Estimates for ideal, clean interfaces

P3121 GeO2(10-10) on Cmc21 BaMgF4(010); ML-predicted r2SCAN+rVV10; work of separation 0.83 J/m^2
Si(100)/GaP(111)A interface; ML-predicted r2SCAN+rVV10; work of separation 1.65 J/m^2
In(101) on CaSnO3(001) (orthorhombic perovskite structure); ML-predicted r2SCAN+rVV10 (remark: this method failed a lab check: a work of adhesion's change between two substrates); work of separation 0.99 J/m^2
LaPd3(110)/TaSi2(0001) interface; ML-predicted r2SCAN+rVV10; work of separation 3.75 J/m^2
Ni(111) on a WO3(001) (monoclinic tungsten trioxide structure) substrate; ML-predicted r2SCAN+rVV10 (remark: this method failed a lab check: a work of adhesion's change between two substrates); work of separation 0.95 J/m^2
NbRh3(100)/LaS(100) interface; ML-predicted r2SCAN+rVV10; work of separation 2.55 J/m^2
Cu3Ge(001)/Bi2SiO5(110) interface; ML-predicted r2SCAN+rVV10 (remark: this method failed a lab check: work of separation); work of separation 0.88 J/m^2
I4/mcm Ta2Si(112) on I4/mmm Pa(101); ML-predicted r2SCAN+rVV10; work of separation 4.12 J/m^2
Pd(110)/V3B4(001) interface; ML-predicted r2SCAN+rVV10; work of separation 4.56 J/m^2
Cs2PtC2(10-10)/Ba2TiSi2O8(100) interface; ML-predicted r2SCAN+rVV10; work of separation 0.46 J/m^2
I4/mmm SrGa4(101) on Pnma NiSi(001); ML-predicted r2SCAN+rVV10; work of separation 2.15 J/m^2
Ag(100)/MgMoN2(0001) interface; ML-predicted r2SCAN+rVV10 (remark: this method failed a lab check: work of separation); work of separation 1.82 J/m^2
Fm-3m Co2FeGa(100) on Pm-3m BaNbO3(100); ML-predicted r2SCAN+rVV10; work of separation 3.28 J/m^2
AlB2(10-12)/InGaN2(100) [wurtzite (11-20)] interface; ML-predicted r2SCAN+rVV10 (remark: this method failed a lab check: work of separation); work of separation 1.93 J/m^2
V3B4(110)/Na(100) interface; ML-predicted r2SCAN+rVV10; work of separation 1.38 J/m^2
CuInSe2(103)/InGaAs2(100) [zincblende (110)] interface; ML-predicted r2SCAN+rVV10; work of separation 0.8 J/m^2
P-6m2 WN(0001) on Pm-3m LuPd(111); ML-predicted r2SCAN+rVV10; work of separation 5.06 J/m^2
YAg(110)/PdGa(100) interface; ML-predicted r2SCAN+rVV10; work of separation 2.6 J/m^2
LiNbO2(0001)/B6P(01-12) interface; ML-predicted r2SCAN+rVV10; work of separation 0.85 J/m^2
Sr(111) on a Si3N4(10−10) (α-silicon nitride structure) substrate; ML-predicted r2SCAN+rVV10 (remark: this method failed its lab check); work of separation 2.28 J/m^2
Ni3S2(10-11)/PbI2(0001) interface; ML-predicted r2SCAN+rVV10 (remark: this method failed a lab check: work of separation); work of separation 0.38 J/m^2
I-4 Ni3P(101) on I4/mmm MoSi2(101); ML-predicted r2SCAN+rVV10; work of separation 4.14 J/m^2
Sc(0001) on a TaN(110) (rock salt structure) substrate; ML-predicted r2SCAN+rVV10 (remark: this method has passed no lab check, and failed one on pairs that react); work of separation 4.18 J/m^2
CuPd(110) on a LaInO3(010) (orthorhombic perovskite structure) substrate; ML-predicted r2SCAN+rVV10 (remark: this method failed a lab check: a work of adhesion's change between two substrates); work of separation 1.95 J/m^2
R-3m Bi(0001) on P4/mmm CoPt(101); ML-predicted r2SCAN+rVV10; work of separation 1.35 J/m^2
NiGe(001)/PdCoO2(0001) interface; ML-predicted r2SCAN+rVV10; work of separation 4.16 J/m^2
ThN(100)/TlCl(110) interface; ML-predicted r2SCAN+rVV10 (remark: this method failed a lab check: work of separation); work of separation 1.14 J/m^2
Ta2Si(112)/SrMg2Bi2(10-11) interface; ML-predicted r2SCAN+rVV10 (remark: this method failed a lab check: work of separation); work of separation 1.76 J/m^2
ZrTe(11-20)/Ga(001) interface; ML-predicted r2SCAN+rVV10; work of separation 1.36 J/m^2
DyH2(111)/BaMg2Bi2(10-11) interface; ML-predicted r2SCAN+rVV10 (remark: this method failed a lab check: work of separation); work of separation 0.76 J/m^2
Cd(0001)/Ac2O3(0001) interface; ML-predicted r2SCAN+rVV10 (remark: this method failed a lab check: work of separation); work of separation 0.69 J/m^2
FePt(100)/NdMg2(100) interface; ML-predicted r2SCAN+rVV10; work of separation 3.61 J/m^2